Estimated by a model fitted to DFT

Formula; Theory; Remark; Work of separation [J/m²]
tetragonal Tb2O2Te(102) with a ZrSi2-type HfGe2(001) overlayer; ML-predicted r2SCAN+rVV10; this method failed a lab check: work of separation; 1.28
rock-salt NaH(100) with a marcasite-type CuSe2(010) overlayer; ML-predicted r2SCAN+rVV10; this method failed a lab check: work of separation; 0.36
cubic GaAs(110) with a tetragonal V5Si3(110) overlayer; ML-predicted r2SCAN+rVV10; this method failed a lab check: work of separation; 2.58
cubic SrMg(100) with a fcc Cu(111) overlayer; ML-predicted r2SCAN+rVV10; -; 2.08
hexagonal Zr(0001) with an orthorhombic YGe(001) overlayer; ML-predicted r2SCAN+rVV10; -; 2.65
perovskite LaRhO3(100) with a perovskite KMgH3(110) overlayer; ML-predicted r2SCAN+rVV10; -; 3.02
Fm-3m Pt(111) on C2/c BiO2(11-1); ML-predicted r2SCAN+rVV10; this method failed a lab check: work of separation; 1.45
tetragonal NbAs(001) with a tetragonal Pd4Se(100) overlayer; ML-predicted r2SCAN+rVV10; -; 4.38
Cr(110) bonded to KTaO3(110) (cubic perovskite type); ML-predicted r2SCAN+rVV10; this method failed a lab check: a work of adhesion's change between two substrates; 1.89
triclinic HfZrO4(001) [baddeleyite (001)] with a B2 ErMg(110) overlayer; ML-predicted r2SCAN+rVV10; this method failed a lab check: work of separation; 2.23
α-Pt2Si(112) with an orthorhombic SrRuO3(100) overlayer; ML-predicted r2SCAN+rVV10; -; 2.69
monoclinic HfSe3(001) with a C15 YRh2(100) overlayer; ML-predicted r2SCAN+rVV10; this method failed a lab check: work of separation; 1.77